Estimated by a model fitted to DFT

[ML-HSE06] Si (silicon), substitutional palladium complexed with lithium in an interstitial position: E_b (isolated defects minus complex) for neutral defects = 0.97 eV
[surrogate r²SCAN] rock-salt tantalum carbide (Fm3̄m), migration of the Ga_{Ta}–V_{Ta} pair: migration barrier = 4.76 eV
[surrogate HSE06] Si₂N₂O (disilicon dinitride oxide) (Cmc2₁), chlorine at the nitrogen position complexed with gallium at the silicon position: E_b (isolated defects minus complex) for Fermi energy at the valence band edge = 1.4 eV
[ML-HSE06] beta-silicon nitride, cadmium at the silicon position complexed with chromium in an interstitial position: E_b (isolated defects minus complex) for Cd_{Si}[2-] + Crᵢ[+] → (Cd_{Si}-Crᵢ)[-] = 1.9 eV
[ML-estimated HSE06] rhombohedral LaAlO3 (R-3c), Fe on Al's site next to W on La's site (remark: shallow levels aren't counted): ε(+/2+) − E_v = 2.93 eV
[ML-HSE06] HfZrO₄ (HZO) (Pc), rhenium at the zirconium position complexed with silicon at the zirconium position, an ordered alloy: E_b (isolated defects minus complex) for Re_{Zr}[2+] + Si_{Zr}[0] → (Re_{Zr}-Si_{Zr})[2+] = 0.46 eV
[estimated HSE06] zinc-blende SiGe (F-43m), B on Ge's site next to S on Si's site, an ordered alloy: E_b (isolated defects minus complex) for B_{Ge}[-] + S_{Si}[0] → (B_{Ge}-S_{Si})[-] = 0.19 eV
[ML-estimated HSE06] rutile germanium dioxide (P4₂/mnm), strontium at the germanium position complexed with beryllium in an interstitial position: E_b (isolated defects minus complex) for Fermi energy at the valence band edge = 0.08 eV